Every entry in this file is a machine-learned estimate of what the listed functional would return, not a calculated or measured result. Some random noise has been added.

Based on ML-HSE06, the pair dissociation energy (energy needed to split the neutral pair into isolated neutral defects) for the nearest-neighbour pair of the S-on-O substitution and one Ag atom in place of a host Al atom in LaAlO3 is estimated at 0.6 eV.
The entry for N on a host lattice site at the junction of Sr5Ge3 and Si(110) (remark: an idealized interface) records the ML-r2SCAN solute segregation energy (energy with the dopant at its preferred interface site less that with it in the semiconductor) as about -4.1 eV.
Method: ML-HSE06; property: binding energy (cost of moving the two defects far apart, all species neutral); structure: a complex of the H-on-Si substitution and a single Re atom replacing Si at nearest-neighbour separation in silicon; value: 2.0 eV.
Here the pair binding strength (energy by which the neutral pair lies below its separate neutral constituents) for vanadium on the Si sublattice and the C_N substitutional defect on neighbouring sites in β-Si3N4 is given by ML-HSE06 as 4.4 eV.
